Estimated by a model fitted to DFT

NiSb2(101) grown on CsPbCl3(100) / surrogate r2SCAN+rVV10 (remark: this method failed a lab check: work of separation) / work of separation 0.38 J/m2